These calculated values have been blurred a little, so none is exact.

The approximate HSE06 value of the E(−2/+1) - E$_{VBM}$ for a Ta–F defect pair (Ta$_{Hf}$–F$_{O}$) in HfZrO$_4$ (hafnium zirconate) (Pc, an ordered alloy) is 4.86 eV.
Going by approximate r2SCAN, the three-dimensional migration energy for diffusion of the Pt$_{Co}$-V$_{Co}$ complex in fluorite-type cobalt disilicide (Fm$\bar{3}$m) should be 3.16 eV.
For diffusion of the F$_{O}$-V$_{O}$ complex in bixbyite yttrium sesquioxide (Ia$\bar{3}$, triply positive) (remark: The guest and the vacancy have formal charges of one sign, so they may repel, and be kept together only by the definition), approximate r2SCAN gives the peak energy of the highest guest-atom jump as 1.1 eV.
Applied to single-layer WSSe (S side down) on a zirconium silicon sulfide electrode, approximate r2SCAN+rVV10 gives the unrelaxed work of adhesion as 0.0 J/m^2.
If approximate HSE06 is used for a Li–Fe defect pair (Li$_{i}$–Fe$_{Ga}$) in α-gallium mononitride, the resulting binding energy E$_b$ (energy cost of separating the pair) for neutral pair from neutral constituents is about 1.3 eV.
System: a Mg–La defect pair (Mg$_{Hf}$–La$_{Hf}$) in HfZrO$_4$ (hafnium zirconate) (Pc, an ordered alloy) (remark: the host may rearrange around La_Hf–Mg_Hf(+2); the host may rearrange around La_Hf–Mg_Hf(+1)); functional: approximate r2SCAN; E(+1/+2) - E$_{VBM}$: 0.42 eV.
For a system consisting of diffusion of the W$_{Ge}$-V$_{Ge}$ complex in rutile germanium(IV) oxide (P4$_2$/mnm, doubly negative), the approximate r2SCAN upper bound on the 3D migration barrier is 5.8 eV.
Density functional theory with approximate r2SCAN+rVV10 puts the work of separation W$_{sep}$ for a film of hexagonal boron nitride (0001) on orthorhombic aluminum tetraoxycarbide (110) at about 0.4 J/m^2.
Going by approximate r2SCAN (Ansatz, on a learned potential's structure, mesh ang: 32), the per-defect segregation energy for a Σ = 5 (210) copper grain boundary with sulfur segregated to the tight substitutional site should be -1.18 eV.
The table lists the approximate r2SCAN binding energy E$_b$ (energy cost of separating the pair) for V$_{Si}^{0}$ + H$_{i}^{-1}$ -> (V$_{Si}$-H$_{i}$)$^{-1}$ for a vacancy of Si next to interstitial H in diamond cubic Si (Fd-3m) as 2.8 eV.
The predicted work of separation W$_{sep}$ for a film of orthorhombic antimony selenide (101) on tetragonal lead chlorofluoride (001), using approximate r2SCAN+rVV10, is 0.1 J/m^2.
[approximate HSE06 + SOC] The valence band offset ΔE$_v$ (positive if lower in Al$_{0.4375}$Ga$_{0.5625}$Sb) for In0.625Al0.375As0.75Sb0.25/Al0.4375Ga0.5625Sb on GaSb(001) is -0.3 eV.
Note that the approximate r2SCAN ΔG$_{seg}$ at grain boundaries for Tl dissolved in Au at 450 K is -0.69 eV.
